Compound & Symmetry & Method & E$_{onset}$ (direct absorption, α = 1/μm) [eV] \\
\hline
tetragonal K$_{6}$Co$_{2}$O$_{5}$ & No. 136 & ML-r²SCAN+U shifted to the HSE06 gap & 3.3 \\